Machine-learning estimates (not simulated directly):

When migration of the O vacancy in Eu2GeRuO8 (space group I4mm) (ion charge: -2, path: the easiest) is calculated with ML-HSE06 on a learned potential's paths, the Em is 0.6 eV. We ran ML-r²SCAN+rVV10 on a learned potential's paths on migration of the B vacancy in B3AlAs4 (space group P-43m) (ion charge: 3, path: the easiest) and found that its Em is 3.0 eV. When Pb migration by the vacancy mechanism in PbTiO3 (space group Amm2) (charge: 2, path: the easiest) is calculated with ML-r²SCAN on a learned potential's paths, the Em is 2.8 eV. We ran ML-HSE06 on a learned potential's paths on migration of the Sc vacancy in Sc3Nb3Bi2O12 (space group Pmc21) (ion charge: 2, path: the easiest) and found that its Em is 2.4 eV. When interstitial F diffusion in SrRhF6 (space group R-3) (ion charge: -1, path: the easiest) is calculated with ML-r²SCAN on a learned potential's paths, the Em is 0.3 eV. We ran ML-r²SCAN on a learned potential's paths on migration of the O vacancy in NaTa4O8 (space group Cm) (path: the easiest) and found that its Em is 1.5 eV. When S migration by the vacancy mechanism in CsHS2O7 (space group P-1) (charge: 2, path: the easiest) is calculated with ML-HSE06 on a learned potential's paths, the Em is 1.1 eV. We ran ML-HSE06 on a learned potential's paths on migration of the H vacancy in AgPH2Se4 (space group P1) (ion charge: 2, path: the easiest) and found that its Em is 0.6 eV. When interstitial Zn diffusion in V2ZnAl (space group P4/mmm) (path: the easiest) is calculated with ML-r²SCAN on a learned potential's paths, the Em is 0.2 eV. When O migration by the vacancy mechanism in LaGdO3 (space group P3m1) (charge: 2, path: the easiest) is calculated with ML-r²SCAN on a learned potential's paths, the Em is 0.5 eV. When interstitial Li diffusion in Li8TaSb7O24 (space group R3) (ion charge: 1, path: the easiest) is calculated with ML-r²SCAN on a learned potential's paths, the Em is 0.9 eV. We ran ML-HSE06 on a learned potential's paths on migration of the Co vacancy in CoGaAlS4 (space group P4122) (ion charge: 3, path: the easiest) and found that its Em is 1.0 eV.